Learned estimates of DFT results for known or invented materials

Y₂ScTlTe₂ (No. 42) was studied in ML-r2SCAN, where its volume equals 28 Å³/atom.
Within ML-r2SCAN, Bi₃InSnSe₂ (No. 166) is found to have a permittivity at 633 nm (ε1) of 4.